BaMn4O8 (C2/m, no. 12) by ML-r2SCAN+U → longitudinal speed of sound 5.75 km s⁻¹